These calculated values have been blurred a little, so none is exact.

With the approximate r2SCAN (VASP, on a learned potential's structure, cutoff ev: 450, mesh ang: 32) functional, the segregation energy normalized by the number of defects for the Ir Σ11(113) grain boundary with Si substituted at the tight site works out to about -0.34 eV.
Going by approximate r2SCAN (Ansatz, mesh ang: 32), the segregation energy normalized by the number of defects for a Σ9(221) boundary in cobalt with one carbon atom in each of interstices 1 and 3 should be -0.7 eV.
For the (110) twist boundary (Σ = 3) of copper with S occupying the spacious Cu site, approximate LDA (VASP, on a learned potential's structure) gives the segregation energy normalized by the number of defects as -0.32 eV.
With the approximate r2SCAN (VASP, on a learned potential's structure, cutoff ev: 450, mesh ang: 32, semicore: True) functional, the segregation energy normalized by the number of defects for a Σ5(310) grain boundary in Mo with S in hole 1 and S in hole 3 works out to -2.51 eV.
The approximate r2SCAN functional places the segregation energy normalized by the number of defects for a Σ5(210) GB in Cu with interstitial C at site 1, substitutional C at the expanded site and the compressed site left vacant at -1.2 eV.
Within the approximate r2SCAN (Ansatz, on a learned potential's structure, mesh ang: 32) approximation, the segregation energy normalized by the number of defects for a (11-23) GB in Ru (configuration 2) with the two Ru atoms at the expanded and compressed sites removed takes the value -1.3 eV.
What does approximate r2SCAN+rVV10 (Ansatz, on a learned potential's structure, grain ang: 10, mesh ang: 24) give for the segregation energy normalized by the number of defects of the Ir Σ13(134) GB with interstitial C (site 3), substitutional F (expanded site) and substitutional N (compressed site)? about -1.27 eV.
Density functional theory with approximate LDA (VASP, mesh ang: 32) puts the segregation energy normalized by the number of defects for the Co Σ19(331) GB with interstitial N at site 1 at 0.07 eV.
Within approximate r2SCAN (Ansatz, on a learned potential's structure, grain ang: 11.5, mesh ang: 24), the segregation energy normalized by the number of defects for the Ir Σ13(134) GB with interstitial C (site 3), substitutional F (expanded site) and substitutional N (compressed site) comes to -1.5 eV.
The approximate LDA (VASP, on a learned potential's structure, mesh ang: 32) prediction for the segregation energy normalized by the number of defects of a Σ = 5 (310) molybdenum grain boundary with carbon segregated to the tight substitutional site is about -2.88 eV.
For the segregation energy normalized by the number of defects of a Σ11(332) GB in Rh (configuration 2) containing interstitial C (site 1) and H (site 2), with S and C substituting for Rh at the open and compressed sites, respectively, approximate r2SCAN (Ansatz, on a learned potential's structure, coarse mesh) yields about -0.76 eV.
